Compound  Symmetry  System  Method  Remark  Result
Ni2PdGe2  P4/nmm  -  ML-r2SCAN meta-GGA  -  elastic constant C44 59.5 GPa
Ga₄Cu₃  I4/mmm  -  ML-r2SCAN meta-GGA  -  elastic constant C13 78 GPa
BiLa₃  I4̄  -  ML-r2SCAN meta-GGA  -  ρλ product along the least favorable axis 60 ×10⁻¹⁶ Ω m²
HgAgGdBaS₄  P1̄  -  ML-r2SCAN+rVV10 shifted to the HSE06 gap  -  refractive index extrapolated to infinite wavelength 2.49
Tb₃BiTe₂  C2/m  -  ML-r2SCAN+rVV10  -  atomisation energy per atom 4.95 eV atom⁻¹
HgZn3Te4  P-43m  neutral Te vacancy, Te-rich  ML-r2SCAN+rVV10  -  E_f (unrelaxed) 3.65 eV
Lu₃TeO₉B  P6₃  -  ML-r2SCAN meta-GGA  -  maximum e31,f 0.331 C/m²
LaPdCuIn  R3m  -  ML-r2SCAN meta-GGA  -  visible transmittance T_vis at a film thickness of 10 nm 42.9 %
In₂SiO₅  P1̄  (011) surface, from the bulk band edges  ML-r2SCAN meta-GGA  -  electron affinity χ 4.68 eV
Al₉Co₄Mn₅  C2/m  -  ML-r2SCAN meta-GGA  -  resistivity–mean free path product (ρλ) 22.9 ×10⁻¹⁶ Ω m²
Mg8Ta5V35Rh32  P-6  -  ML-r2SCAN meta-GGA  -  dip reflectance 55.5 %
AlSiP₃  Pnma  N atom occupying a P lattice site, in the growth that favours it most  ML-r2SCAN with HSE06 band edges  further charges may be stable  E_f(q = 0, EF = E_VBM) 1.90 eV